{"formula": "HfNb3Zn", "sg": "P4mm", "xc": "ML-r2SCAN meta-GGA", "650 nm reflectance [%]": 61}
{"formula": "MoTc4Be3", "sg": "C2/m", "xc": "ML-r2SCAN meta-GGA", "volume [Å³ per atom]": 12}
{"formula": "CuAu2TaTe4", "sg": "P-42m", "xc": "ML-r²SCAN+rVV10 shifted to the HSE06 gap", "real part of the refractive index at 589 nm with the electric field perpendicular to c": 4.0}
{"formula": "LaNiAsSi", "sg": "Cmcm", "xc": "ML-r2SCAN meta-GGA", "mean imaginary dielectric constant ε₂ due to interband transitions at wavelengths of 800 to 2500 nm": 25}